{"compound": "P63/mcm Nb5N6(10-10) on Fd-3m Co3O4(100)", "method": "ML-r2SCAN+rVV10", "remark": "this method failed a lab check", "ideal work of separation (W_sep) [J/m²]": 4.22}
{"compound": "hexagonal FeSn (10-10)/hexagonal BeO (10-10)", "method": "ML-r2SCAN+rVV10", "remark": "this method failed a lab check", "ideal work of separation (W_sep) [J/m²]": 0.64}
{"compound": "B1 NaI (110)/cubic ZnS (110)", "method": "ML-r2SCAN+rVV10", "remark": "this method failed a lab check", "ideal work of separation (W_sep) [J/m²]": 0.27}
{"compound": "cubic PbSe (100)/monoclinic MoO2 (10-1)", "method": "ML-r2SCAN+rVV10", "remark": "this method failed a lab check", "ideal work of separation (W_sep) [J/m²]": 0.50}
{"compound": "TiO2 (101) (I4_1/amd)/α-Pt2Si (112)", "method": "ML-r2SCAN+rVV10", "remark": "this method failed a lab check", "ideal work of separation (W_sep) [J/m²]": 0.92}
{"compound": "tetragonal SrTiN2 (001)/tetragonal MoSi2 (110), fit 2", "method": "ML-r2SCAN+rVV10", "remark": "this method failed a lab check", "ideal work of separation (W_sep) [J/m²]": 1.13}
{"compound": "rock-salt MgO (100)/chalcopyrite CuInTe2 (110)", "method": "ML-r2SCAN+rVV10", "remark": "this method failed a lab check", "ideal work of separation (W_sep) [J/m²]": 0.29}
{"compound": "Fm-3m LiF(100) on P-3m1 MgBe2N2(0001), fit 3", "method": "ML-r2SCAN+rVV10", "remark": "this method failed a lab check", "ideal work of separation (W_sep) [J/m²]": 0.48}